Estimates, from a fitted model

Li₂Pt₃Si possesses an ML-estimated Debye temperature Θ_D of 250 kelvin.

As₂PtO₆'s room-temperature ML-estimated heat conductivity is 33.9 W/(m K).